Compound	Space group	Theory	ε2^inter(1.25 eV)
Ba2ZnSn6	P-3m1	ML-r2SCAN meta-GGA	28.7
InAu4Al2Ga	R-3m	ML-r2SCAN meta-GGA	43.2
La2Ni4IrSn3	P-4m2	ML-r2SCAN meta-GGA	23.1
Hf3BiSb2	C2/c	ML-r2SCAN+rVV10	20.7
Y5Mg4Ag4	Imma	ML-r2SCAN meta-GGA	24.0
ScAg3Ga	Cm	ML-r2SCAN meta-GGA	34.6
CaRuGa11	C2/m	ML-r2SCAN meta-GGA	52.5
Y3RhPt	P2_1/m	ML-r2SCAN+rVV10	25.5
Hf4Co3Ni2Pt15	Pbam	ML-r2SCAN meta-GGA	37.8
Fe2Ge8Te	P4/mmm	ML-r2SCAN meta-GGA	33.3
Ag4Cu2Sn3	P-1	ML-r2SCAN meta-GGA	36.9
HfAu6In	Pmn2_1	ML-r2SCAN meta-GGA	40.3
La3TiIn12	P4/mmm	ML-r2SCAN meta-GGA	41.8
Ni2RhZn6	P-3m1	ML-r2SCAN meta-GGA	23.7
YHf9Zr3Ti3P16	Cmmm	ML-r2SCAN meta-GGA	14.3
La2SrIn2	Cm	ML-r2SCAN meta-GGA	27.0